ML-HSE06 on a learned potential's paths predicts that Mg_i migration in MgTi2Te5 (space group Cmcm) (ion charge: 2, path: the easiest) has a migration energy ΔE_m of 0.54 eV.